{"compound": "non-crystalline SiTaON (34.8 at.% Si, 1.1 at.% Ta, 48.1 at.% O and 16 at.% N)", "method": "ML-r2SCAN with HSE06's shift", "remark": "a learned potential made the glass; this method failed a lab check", "estimated optical gap E_opt from Tauc extrapolation [eV]": 4.79}
{"compound": "Ce4PuNp3S14", "space_group": "Imm2, no. 44", "method": "ML-r2SCAN", "Drude plasma frequency [eV]": 0.31}